Estimated by a model fitted to DFT

We ran estimated hybrid DFT (HSE06) on a defect pair of a substitutional Sb impurity and a vanadium interstitial in Si (silicon) and found that its pair binding energy (Sb_Si^{+1} + vanadium_i^{0} + e⁻ → (Sb_Si-vanadium_i)^{0}, energy released on pairing) is 0.34 eV. We ran ML-predicted hybrid DFT (HSE06) on a defect pair of substitutional Nb on the Zr site and substitutional Si on the O site (NbZr–SiO) in monoclinic zirconia and found that its pair binding energy (Nb_Zr^{-1} + Si_O^{-2} → (Nb_Zr-Si_O)^{-3}, energy released on pairing) is 0.11 eV. When a defect pair of substitutional Ca on the Ga site and a Cu interstitial (Ca_Ga–Cu_i) in GaN (gallium nitride) is calculated with ML-estimated hybrid DFT (HSE06), the pair binding energy (p-type limit, EF = Ev, energy released on pairing) is 0.91 eV. When a defect pair of substitutional As on the O site and substitutional W on the Ga site (AsO–WGa) in β-gallium oxide is calculated with surrogate hybrid DFT (HSE06), the pair binding energy (neutral defects, energy released on pairing) is 1.89 eV. When a defect pair of substitutional C on the Hf site and substitutional Lu on the Hf site (CHf–LuHf) in orthorhombic HfO2 (hafnium oxide) in Pca21, no. 29 is calculated with ML-predicted hybrid DFT (HSE06), the pair binding energy (C_Hf^{+3} + Lu_Hf^{0} → (C_Hf-Lu_Hf)^{+3}, energy released on pairing) is 0.83 eV. When a defect pair of substitutional Ag on the Al site and substitutional Fe on the Al site (AgAl–FeAl) in AlN (aluminum nitride) is calculated with surrogate hybrid DFT (HSE06), the pair binding energy (neutral defects, energy released on pairing) is 0.37 eV. We ran surrogate hybrid DFT (HSE06) on a defect pair of a B antisite on the N site and substitutional W on the B site (BN–WB) in h-boron nitride in P63/mmc, no. 194 and found that its pair binding energy (neutral defects, energy released on pairing) is 4.41 eV. We ran ML-estimated hybrid DFT (HSE06) on a defect pair of an In vacancy and a C interstitial (V_In–C_i) in bixbyite indium oxide and found that its pair binding energy (V_In^{0} + C_i^{+2} → (V_In-C_i)^{+2}, energy released on pairing) is 4.94 eV. When a defect pair of a C interstitial and a Na interstitial (C_i–Na_i) in 4H-silicon carbide is calculated with ML-hybrid DFT (HSE06), the pair binding energy (C_i^{-2} + Na_i^{+1} → (C_i-Na_i)^{-1}, energy released on pairing) is 2.05 eV. When a defect pair of an O vacancy and a Li interstitial (V_O–Li_i) in α-quartz silica in P3221, no. 154 is calculated with estimated hybrid DFT (HSE06), the pair binding energy (V_O^{0} + Li_i^{-1} → (V_O-Li_i)^{-1}, energy released on pairing) is 0.88 eV. When a defect pair of a substitutional Pd impurity and a substitutional S impurity (PdC–SC) in diamond (carbon) is calculated with surrogate hybrid DFT (HSE06), the pair binding energy (p-type limit, EF = Ev, energy released on pairing) is -0.2 eV. When a defect pair of substitutional Cd on the Hf site and a Hf vacancy (CdHf–VHf) in monoclinic ordered Hf0.5Zr0.5O2 in Pc, no. 7 (an ordered alloy) is calculated with estimated hybrid DFT (HSE06), the pair binding energy (Fermi level at the host's own trapped hole's level, energy released on pairing) is 1.04 eV. When a defect pair of substitutional Ni on the Sc site and a vanadium interstitial in cubic scandium oxide in Ia-3, no. 206 is calculated with estimated hybrid DFT (HSE06), the pair binding energy (Ni_Sc^{-1} + vanadium_i^{+1} → (Ni_Sc-vanadium_i)^{0}, energy released on pairing) is 1.29 eV. We ran ML-predicted hybrid DFT (HSE06) on a defect pair of substitutional Mo on the In site and a Ni interstitial (Mo_In–Ni_i) in CuAu-I ordered In0.5Ga0.5As (an ordered alloy) and found that its pair binding energy (neutral defects, energy released on pairing) is 0.25 eV. We ran estimated hybrid DFT (HSE06) on a defect pair of substitutional As on the O site and substitutional La on the Al site (AsO–LaAl) in α-alumina and found that its pair binding energy (As_O^{0} + La_Al^{0} → (As_O-La_Al)^{0}, energy released on pairing) is 0.54 eV. We ran surrogate hybrid DFT (HSE06) on a defect pair of substitutional Ca on the Zn site and a Ga vacancy (CaZn–VGa) in monoclinic InGaZnO4 (IGZO) in P2/m, no. 10 (an ordered alloy) and found that its pair binding energy (Ca_Zn^{+1} + V_Ga^{0} → (Ca_Zn-V_Ga)^{+1}, energy released on pairing) is 1.33 eV.